# Approximate values from a learned model for known or invented materials (not first-principles results)

With ML-r2SCAN, we obtain for ScGa$_3$PdWO$_{11}$ (P2/m) (T/K = 300) an isotopically pure lattice thermal conductivity of 10 W/(m K). With ML-r2SCAN, we obtain for Rb3LuMoIO5 (P-1) a mean lattice thermal conductivity with one isotope of each element at 300 K by the Boltzmann equation in r2SCAN of 1.5 W/(m K). With ML-r2SCAN, we obtain for SrAuGaSe3 (P4cc) a mean lattice thermal conductivity with one isotope of each element at 300 K by the Boltzmann equation in r2SCAN of 0.6 W/(m K). With ML-r2SCAN, we obtain for PtTi$_2$O$_6$ (Pnnm) (T/K = 300) an isotopically pure lattice thermal conductivity of 9 W/(m K). With ML-r2SCAN, we obtain for KPt$_2$Se$_3$ (R-3m) (T/K = 300) an isotopically pure lattice thermal conductivity of 3.2 W/(m K). With ML-r2SCAN, we obtain for Ag$_2$CuAsS$_4$ (Pc) a mean lattice thermal conductivity with one isotope of each element at 300 K by the Boltzmann equation in r2SCAN of 0.5 W/(m K). With ML-r2SCAN+rVV10, we obtain for Ba2CaSnSe4 (P2/m) a mean lattice thermal conductivity with one isotope of each element at 300 K by the Boltzmann equation in r2SCAN of 1.4 W/(m K). Calculations on Rb2CrSe3 (C2/c) with ML-r2SCAN yield a mean lattice thermal conductivity with one isotope of each element at 300 K by the Boltzmann equation in r2SCAN of 0.5 W/(m K). Calculations on Be$_8$Sn$_7$SiAs$_{16}$ (I-4) (T/K = 300) with ML-r2SCAN+rVV10 yield an isotopically pure lattice thermal conductivity of 23 W/(m K). Calculations on LiNbRhTl (F-43m) (T/K = 300) with ML-r2SCAN yield an isotopically pure lattice thermal conductivity of 10 W/(m K). With ML-r2SCAN, we obtain for MgZrWO$_6$ (P4$_2$nm) (T/K = 300) an isotopically pure lattice thermal conductivity of 5 W/(m K). Calculations on Ga8SiGe3O20 (P-1) (temperature: 300) with ML-r2SCAN yield a mean lattice thermal conductivity with one isotope of each element at 300 K by the Boltzmann equation in r2SCAN of 10 W/(m K).